formula & symmetry & system & method & result \\
\hline
YbU₃CdTc₃Au₄ & P4/mmm & - & ML-DFT (r2SCAN) & imaginary part of the dielectric constant at a wavelength of 633 nm 26.0 \\
BiSe₂ & P3̄m1 & - & ML-r2SCAN+rVV10 & imaginary part of the dielectric constant at a wavelength of 633 nm 4.9 \\
Cu₄CdZnSn₂S₈ & P4̄2m & (112) slab, from the bulk band edges & ML-hybrid DFT (HSE06) & EA 4.79 eV \\
NiSb₂O₇ & C2 & - & ML-r2SCAN+U shifted to the HSE06 gap & α_dir(589 nm) 0.6 per μm \\